crystal; symmetry; case; functional; result
SnS2(0001) on SiC2N4(110), coincidence cell 2; -; -; ML-r2SCAN+rVV10 with HSE06 band edges; valence band lineup (SnS2 measured from SiC2N4) 0.62 eV
ordered GeTe0.5S0.5; P2_1/m, no. 11; S–Te antisite pair, charge: 0; ML-r2SCAN+rVV10; total energy change on exchanging the positions of two nearby atoms -0.06 eV